README: all listed values are machine-learned estimates of what the stated method would give and should not be cited as calculations or measurements. Some random noise has been added.

The table lists the ML-HSE06 pair binding energy (energy of the isolated neutral defects minus that of the neutral pair) for a defect pair in SiGe (F-43m) with an extra Li atom between lattice sites next to one vanadium atom in place of a host Ge atom as about 0.8 eV.
In ML-HSE06, the binding energy associated with the Mo interstitial in the first coordination shell of interstitial Cr in germanium (remark: all defects neutral) is 2.0 eV.
With exchange and correlation described by ML-HSE06, the neutral-pair binding energy (positive when the pair is more stable than its separate neutral parts) for an interstitial H atom with a single Zr atom replacing Ge as its nearest neighbour in germanium is about 1.98 eV.
This section concerns the Li-on-Si substitution as a nearest neighbour of Li on the Si sublattice in Si, whose binding energy (neutral pair relative to its separate neutral parts, positive if bound) in ML-HSE06 is 2.1 eV.
Checked the ML-HSE06 neutral-pair binding energy (positive when the pair is more stable than its separate neutral parts) for a defect pair in SiGe, ordered as zinc blende (the real alloy is random) with B on the Ge sublattice next to the S_Ge substitutional defect and got about 1.78 eV.
For the trapping energy (energy released when the neutral cluster binds one more neutral interstitial) of germanium containing Hf at an interstitial site attached to a complex of one vacancy and one S on adjoining lattice sites, ML-HSE06 yields 3.5 eV.
We consider Co at a site normally held by Si as a nearest neighbour of interstitial Li in silicon, for which the ML-HSE06 binding energy (energy released when two neutral defects form a neutral pair) is 1.4 eV.
The ML-HSE06 data give the defect-defect binding energy for the first-neighbour pair formed by Na at a site normally held by Ge and interstitial Nb in Ge (Fd-3m) (remark: all defects neutral) as 2.8 eV.
Going by ML-HSE06, the neutral complex binding energy for an extra Fe atom between lattice sites and one H atom in an interstitial position side by side in SiGe (F-43m) should be 1.7 eV.
Estimated total cluster binding energy for a vacancy whose nearest neighbours include one Mg and three Bi in silicon (remark: all defects neutral) (ML-HSE06): 7.6 eV.
In this work, the trapping energy (energy released when the neutral cluster binds one more neutral interstitial) for a vacant site bordered by three Sb in substitutional positions in Ge with interstitial Ag attached at the ML-HSE06 level is 2.3 eV.
For one P atom in place of a host Si atom next to Nb at a site normally held by Si in SiGe (F-43m), we find the ML-HSE06 neutral-pair binding energy to be about 0.57 eV.
Density functional theory with ML-HSE06 puts the defect-pair binding energy for an interstitial Al atom adjacent to an extra Nb atom between lattice sites in Ge (remark: all defects neutral) at 1.3 eV.
